Rough figures, taken from calculations and perturbed at random

Task: estimate the approximate DFT-HSE06 result for a Si atom occupying a Hf lattice site adjacent to a N atom occupying an O lattice site (Si(Hf)–N(O)) in m-HfO2 (remark: N_O–Si_Hf(+5) can rearrange into a lower defect).
Answer: binding energy (N(O)^{4+} + Si(Hf)^{1+} → (N(O)–Si(Hf))^{5+}, positive means attraction) 2.48 eV